# Neural-network predictions for real and hypothetical materials (not simulated directly)

- MgSb2O6 (P-31m, trigonal): ML-r2SCAN+U electron effective mass 0.33 m_0
- K2Nd2TeW2O13 (P2_1/c, monoclinic): ML-DFT (r2SCAN) electron effective mass 3.7 m_0
- chalcopyrite AlAgTe2: ML-DFT (r2SCAN) electron effective mass 0.144 m_0
- silver scandium hafnium sulfide (AgScHfS4) (Imma, orthorhombic): ML-DFT (r2SCAN) electron effective mass 0.42 m_0
- cadmium lead tungsten sulfide (Cd2Pb7W3S18) (I4_1/a, tetragonal): ML-r2SCAN+rVV10 electron effective mass 1.76 m_0
- strontium erbium phosphide (Sr3Er2P4) (Pnnm, orthorhombic): ML-r2SCAN+rVV10 electron effective mass 0.50 m_0
- ruthenium sulfide (Ru4S7) (P-1, triclinic): ML-r2SCAN+U electron effective mass 1.47 m_0
- Cs2ZnCl4 (Pnma): ML-r2SCAN+rVV10 electron effective mass 0.44 m_0
- La3MgON3 (P2_1, monoclinic): ML-HSE06 with spin-orbit coupling where it matters, over all directions electron effective mass 0.65 m_0
- francium cobalt chromium sulfide (FrCo2Cr3S8) (C2/m, monoclinic): ML-DFT (r2SCAN) electron effective mass 2.71 m_0
- hafnium scandium tin oxide (Hf4Sc10Sn6O35) (P-3m1, trigonal): ML-r2SCAN+rVV10 electron effective mass 1.04 m_0
- potassium cerium neptunium sulfide (K3CeNp2S6) (C2/m, monoclinic): ML-r2SCAN+rVV10 electron effective mass 0.59 m_0
- calcium bismuth indium oxide (Ca2BiInO6) (R-3, rhombohedral): ML-DFT (r2SCAN) electron effective mass 0.42 m_0
- PbP2O6 (P2/m, monoclinic): ML-r2SCAN+rVV10 electron effective mass 0.88 m_0
- lithium strontium gallium selenide (Li3SrGaSe4) (Pnma, orthorhombic): ML-r2SCAN+rVV10, without spin-orbit coupling, over all directions electron effective mass 0.53 m_0
- MoCrZnVO6 (R-3m, rhombohedral): ML-r2SCAN+U electron effective mass 5.4 m_0
- lithium arsenide (LiAs) (P1, triclinic): ML-DFT (r2SCAN) electron effective mass 0.34 m_0
- Zn3ScAlO6 (R3m): ML-DFT (r2SCAN) electron effective mass 0.37 m_0
- Ca2Y2InH18Ir3 (P3, trigonal): ML-DFT (r2SCAN) electron effective mass 0.92 m_0
- Ga2ZnGeN4 (Pmn2_1, orthorhombic): ML-HSE06 with spin-orbit coupling where it matters, over all directions electron effective mass 0.213 m_0
- barium yttrium copper selenide (BaYCuSe3) (Cmcm, orthorhombic): ML-r2SCAN+rVV10 electron effective mass 0.56 m_0
- CePI (P4/nmm, tetragonal): ML-r2SCAN+rVV10 electron effective mass 16.7 m_0
- In3BC3 (P-1, triclinic): ML-r2SCAN, without spin-orbit coupling, over all directions electron effective mass 0.30 m_0
- rubidium cadmium zinc oxide (Rb2CdZn2O4) (C2/m, monoclinic): ML-DFT (r2SCAN) electron effective mass 0.33 m_0
- Sr4BiPO (Cmcm): ML-r2SCAN+rVV10 electron effective mass 0.28 m_0
- sodium vanadium fluoride (Na6VF8) (Fm-3m, cubic): ML-r2SCAN+U electron effective mass 0.55 m_0
- lanthanum neodymium tantalum sulfide (La2NdTaS6) (P2_1/c, monoclinic): ML-DFT (r2SCAN) electron effective mass 1.26 m_0
- manganese palladium indium oxide (Mn2PdInO6) (P1, triclinic): ML-r2SCAN+U electron effective mass 1.87 m_0
- rubidium silver oxide (Rb3AgO2) (Pnnm, orthorhombic): ML-r2SCAN+rVV10 electron effective mass 0.80 m_0
- ZrRb2Te3O12 (R-3m, rhombohedral): ML-DFT (r2SCAN) electron effective mass 0.49 m_0
- C16H11NiCu4O3 (P-1, triclinic): ML-r2SCAN+rVV10 electron effective mass 5.7 m_0
- pyrochlore In2Pt2O7: ML-DFT (r2SCAN) electron effective mass 0.88 m_0